According to ML-r2SCAN+rVV10, PbCr2Zr3O8(NO4)4 (#1) has a bulk modulus K of 26.2 GPa. At the ML-DFT-r2SCAN level, Ni2AuPd (#225) shows a bulk modulus K of 181 GPa. At the ML-DFT-r2SCAN level, TmRu3Si2 (#191) shows a bulk modulus K of 201 GPa. At the ML-r2SCAN+rVV10 level, Mg4S3Cl2 (#4) shows a bulk modulus K of 41.9 GPa. At the ML-r2SCAN+rVV10 level, Ag2CdGeS4 (#121) shows a bulk modulus K of 64 GPa. According to ML-DFT-PBEsol, lutetium disilicide (#63) has a bulk modulus K of 94 GPa. According to ML-DFT-r2SCAN, PrIrIn5 (#123) has a bulk modulus K of 79 GPa. According to ML-DFT-r2SCAN, Cu3IrO5 (#69) has a bulk modulus K of 161 GPa.